Formula & Symmetry & Method & Poisson's coefficient ν \\
\hline
Ag12Zn3Ga & P-31m & ML-r2SCAN meta-GGA & 0.39 \\
La2Ag2In & Immm & ML-r2SCAN meta-GGA & 0.36 \\
Sr2AuIn3 & Fmmm & ML-r2SCAN meta-GGA & 0.26 \\
BaRhAl4Zn2 & P4/mmm & ML-r2SCAN meta-GGA & 0.24 \\
RuAl3 & P42/mnm & ML-r2SCAN meta-GGA & 0.25 \\
Ti2PTe2 & P-3m1 & ML-r²SCAN+rVV10 & 0.23 \\
Sr2La4Sb4Pd6Rh & P-3m1 & ML-r2SCAN meta-GGA & 0.33 \\
Y2NiGeSn4 & R-3m & ML-r2SCAN meta-GGA & 0.29 \\
Al10ZnMo2Au & P-3m1 & ML-r2SCAN meta-GGA & 0.25 \\
Ag3PdZn4 & I4/mmm & ML-r2SCAN meta-GGA & 0.39 \\
MnPt4Zn & C2/m & ML-r2SCAN meta-GGA & 0.35 \\
Y6Mg5In & Cmmm & ML-r2SCAN meta-GGA & 0.24 \\
BaC4O9 & P2/c & ML-r²SCAN+U & 0.30 \\
Ho2NiIn & Cmcm & ML-r2SCAN meta-GGA & 0.32 \\
Ti3Zr3NiBi2 & P-62m & ML-r2SCAN meta-GGA & 0.27 \\
Ti4GaSn & P-6m2 & ML-r2SCAN meta-GGA & 0.26 \\
Y4SbP2Te & P2/m & ML-r²SCAN+rVV10 & 0.23 \\
NiGePtZn & F-43m & ML-r2SCAN meta-GGA & 0.44 \\
Ir18H32MnN2O8P2 & P-1 & ML-r²SCAN+rVV10 & 0.34 \\
La3Au4In7 & C2/m & ML-r2SCAN meta-GGA & 0.30 \\
Sc2Al5V4Ga5 & I4/mmm & ML-r2SCAN meta-GGA & 0.19 \\
SrCu2Zn & R3m & ML-r2SCAN meta-GGA & 0.31 \\
MgGa3GeP5 & I-42d & ML-r2SCAN meta-GGA & 0.26 \\
C17H15NNiO5S & P-1 & ML-r²SCAN+rVV10 & 0.31 \\
KSnPtO4 & C2/m & ML-r2SCAN meta-GGA & 0.30 \\
CoMnGeO6 & P42nm & ML-r²SCAN+U & 0.27 \\
Sr3(LaO3)2 & R-3c & ML-r2SCAN meta-GGA & 0.31 \\
Ca2Co2Ge2N & P-1 & ML-r2SCAN meta-GGA & 0.25 \\
Mg2Pd3La3 & Pmmm & ML-r2SCAN meta-GGA & 0.36 \\
Sr3NiGa3C2 & P-62m & ML-r2SCAN meta-GGA & 0.26 \\
Lu2FeGe2 & C2/m & ML-r2SCAN meta-GGA & 0.24 \\
Ag4B7Ru & P-62m & ML-r2SCAN meta-GGA & 0.32 \\